Within ML-hybrid DFT (HSE06), V2SiO4 [Pmma] is found to have an estimated bandgap energy of 2.84 eV.

Within ML-hybrid DFT (HSE06), NaV2Br6 [I4mm] is found to have an estimated bandgap energy of 0.25 eV.

Within ML-hybrid DFT (HSE06), MnGeO4 [Pmmm] is found to have an estimated bandgap energy of 2.21 eV.

the barium potassium phosphide Ba2K3P4 [Ibam] was studied in ML-hybrid DFT (HSE06), where its estimated bandgap energy equals 0.00 eV.

CsGaSO3Cl3F [P1] was studied in ML-hybrid DFT (HSE06), where its estimated bandgap energy equals 6.24 eV.

Within ML-HSE06 with spin-orbit coupling, CsKCuPO4 [P2_1/c] is found to have an estimated bandgap energy of 4.42 eV.

GeB5N3O5 [Ama2] was studied in ML-GW (G₀W₀@r²SCAN), where its estimated bandgap energy equals 7.20 eV.

C2H7Cl2MnNO2 [C2/c] was studied in ML-hybrid DFT (HSE06), where its estimated bandgap energy equals 5.45 eV.